Output of a DFT surrogate (not first-principles results).

When RbPbInCl6 [P-31c] is calculated with ML-r2SCAN+rVV10 shifted to the HSE06 gap, the ordinary refractive index at 589 nm is 1.80.